ML estimates for possibly hypothetical materials (not calculations):

We ran ML-HSE on the (001) surface of Ba2CaSnTe4 (P2/m) (from the bulk band edges) and found that its ionisation energy is 3.3 eV. When the (10-12) surface of RhAlO3 (P63/mmc) (from the bulk band edges) is calculated with ML-r²SCAN, the ionisation energy is 6.4 eV. We ran ML-HSE on the (112) surface of KHF2 (I4/mcm) (from the bulk band edges) and found that its ionisation energy is 9.1 eV. When a (001)-oriented orthorhombic K2AsOBr5 surface (Pnma) (from the bulk band edges) is calculated with ML-r2SCAN+rVV10, the ionisation energy is 6.4 eV. When a (101)-oriented tetragonal PdSnS4 surface (I41/acd) (from the bulk band edges) is calculated with ML-r2SCAN+rVV10, the ionisation energy is 5.8 eV. When a (01-1)-oriented triclinic K7GdCo2Te2O13 surface (P-1) (from the bulk band edges) is calculated with ML-HSE, the ionisation energy is 4.0 eV. We ran ML-HSE on the (100) surface of C4H9Br2NO2 (P212121) (from the bulk band edges) and found that its ionisation energy is 7.1 eV. When a (010)-oriented monoclinic Ba10EuNbBi4O23 surface (Cc) (from the bulk band edges) is calculated with ML-HSE, the ionisation energy is 4.1 eV. We ran ML-r2SCAN+rVV10 on the (0001) surface of Sr3C2S8 (P-3m1) (from the bulk band edges) and found that its ionisation energy is 5.1 eV. When a (11-20)-oriented trigonal AgNiScF6 surface (P-31c) (from the bulk band edges) is calculated with ML-HSE, the ionisation energy is 7.7 eV. When a (010)-oriented monoclinic Zn2Ge3O8 surface (Cc) (from the bulk band edges) is calculated with ML-r²SCAN, the ionisation energy is 7.7 eV. When a (100)-oriented tetragonal CH5B9Br5Cs surface (P4/nmm) (from the bulk band edges) is calculated with ML-HSE, the ionisation energy is 7.1 eV. We ran ML-r²SCAN on the (101) surface of KBiF4 (P4/mmm) (from the bulk band edges) and found that its ionisation energy is 7.2 eV. When the (010) surface of Ho6H6CdN10I2Te (P-1) (from the bulk band edges) is calculated with ML-HSE (remark: 4f levels left out), the ionisation energy is 5.0 eV. When the (100) surface of Na3Ba2USe6 (C2/m) (from the bulk band edges) is calculated with ML-HSE, the ionisation energy is 5.0 eV. We ran ML-HSE on a (11-20)-oriented trigonal Ba3MgU2O9 surface (P-3m1) (from the bulk band edges) and found that its ionisation energy is 5.6 eV. We ran ML-HSE on the (110) surface of Cs2AgNO4 (Cmc21) (from the bulk band edges) and found that its ionisation energy is 4.2 eV. We ran ML-r2SCAN+rVV10 on a (110)-oriented tetragonal In2TeS4 surface (I4/m) (from the bulk band edges) and found that its ionisation energy is 5.7 eV. When the (100) surface of Sr2FeTaO6 (Fm-3m) (from the bulk band edges) is calculated with ML-HSE, the ionisation energy is 5.5 eV. We ran ML-r2SCAN+rVV10 on the (010) surface of triclinic boron disulfide (BS2) (P-1) (from the bulk band edges) and found that its ionisation energy is 5.8 eV. When a (010)-oriented triclinic K3AgP2Cl10O2 surface (P-1) (from the bulk band edges) is calculated with ML-HSE, the ionisation energy is 6.6 eV. We ran ML-r2SCAN+rVV10 on a (010)-oriented orthorhombic CsTmHgTe3 surface (Cmcm) (from the bulk band edges) (remark: 4f levels left out) and found that its ionisation energy is 2.7 eV. We ran ML-HSE on the (010) surface of Ba2SiH4 (Imm2) (from the bulk band edges) and found that its ionisation energy is 2.7 eV. When the (210) surface of Ga2GeO4(OH)2 (Pna21) (from the bulk band edges) is calculated with ML-r²SCAN, the ionisation energy is 8.1 eV. When the (111) surface of monoclinic strontium orthotellurate (Sr3TeO6) (C2/m) (from the bulk band edges) is calculated with ML-r²SCAN, the ionisation energy is 5.5 eV. We ran ML-r²SCAN on the (010) surface of SrCu4S3 (Cmcm) (from the bulk band edges) and found that its ionisation energy is 3.0 eV. We ran ML-r²SCAN on a (100)-oriented orthorhombic K3Ga2(PO4)3 surface (Pna21) (from the bulk band edges) and found that its ionisation energy is 6.7 eV. We ran ML-HSE on a (010)-oriented monoclinic Ag3Bi7S12 surface (C2/m) (from the bulk band edges) and found that its ionisation energy is 5.1 eV. We ran ML-HSE on a (001)-oriented monoclinic Sr5Si2N6 surface (C2/m) (from the bulk band edges) and found that its ionisation energy is 2.1 eV. We ran ML-HSE on a (021)-oriented monoclinic K2Sc2SnO6 surface (C2/m) (from the bulk band edges) and found that its ionisation energy is 5.9 eV. When a (101)-oriented triclinic CaNiAs2O7 surface (P-1) (from the bulk band edges) is calculated with ML-HSE, the ionisation energy is 8.6 eV. We ran ML-HSE on the (22-1) surface of Cs3Au3Bi2 (C2/c) (from the bulk band edges) and found that its ionisation energy is 3.4 eV.